Formula & Space group & System & Method & Remark & Result \\
\hline
LiMo2AsS3 & C2 & - & ML-r2SCAN+rVV10 & - & modulus of elasticity in shear 40 GPa \\
film of cubic CoSi$_{2}$(110) on TiO$_{2}$(112) [I4$_{1}$/amd] & - & - & ML-r2SCAN+rVV10 & this method failed a lab check & work of separation per unit area 1.1 J m-2 \\
La$_{42}$Te$_{11}$S$_{47}$ glass & - & - & ML-r2SCAN+rVV10 & a learned potential made the glass & density 5.5 g/cm^3 \\
Cu3Bi2Mo3Se4O16F2 & P-1 & at 300 K & ML-r2SCAN+rVV10 & - & isotopically pure κ$_{ph}$ 1.3 W/mK \\
Au$_{5}$TlTe & P4/mmm & (001)-oriented surface & an ML model of the study of adsorption in HSE06+D4 (starting from r2SCAN's structures) & - & ΔE$_{ads}$(OH) at the HSE06-D4 level 1.1 eV \\
Al$_{2}$Mo$_{3}$P$_{3}$O$_{19}$ & C2/c & at a temperature of 300 K & ML-r2SCAN+U & - & isotopically pure κ$_{ph}$ 2.1 W/mK \\
cubic BaO(100)/cubic BAs(110) junction & - & - & ML-r2SCAN+rVV10 with HSE06 band edges & - & hole barrier from BaO into BAs 0.1 eV \\
V2Pd2N & R-3m & - & ML-DFT-r2SCAN & - & α$_{V}$/3 at room temperature 10 ppm/K \\